# Estimates from a network trained on simulations (not calculations)

We ran ML-DFT-r2SCAN on a neutral O vacancy in Fe₄Tc₆O₁₉ (I23) (in the oxygen-rich limit) and found that its defect formation energy is 3.5 eV.

When the Ca₅Re₂N₆ (110) surface (C2/c) is calculated with ML-DFT-r2SCAN, the γ_surf is 1.0 J/m².

We ran ML-r2SCAN+rVV10 on the (21-30) surface of Zr6RePb2 (P-62m) and found that its γ_surf is 1.7 J/m².

We ran ML-DFT-r2SCAN on a crystalline AlV electrode on HfSiO₄ (remark: a learned potential made the glass) and found that its ideal work of separation with unrelaxed surfaces is 1.5 J/m².